Compound & Symmetry & Functional & Remark & Result \\
\hline
rhombohedral NaY$_2$AgS$_4$ & R3m, rhombohedral & ML-r²SCAN & - & conduction-band effective mass 0.82 m_0 \\
orthorhombic Sc$_2$SbVO$_6$ & Pmn2$_1$, orthorhombic & ML-r2SCAN+U and HSE06 & - & low-frequency dielectric constant 21.7 \\
Cd(0001)/Si-terminated V$_3$Si(111) interface & - & ML-r2SCAN+rVV10 & this method failed a lab check & work of separation 2.06 J/m2 \\
cubic TmMg(100) on top of cubic CdO(100) & - & ML-r2SCAN+rVV10 with HSE06 band edges & this method failed a lab check; 4f levels left out & n-type Schottky barrier -1.07 eV \\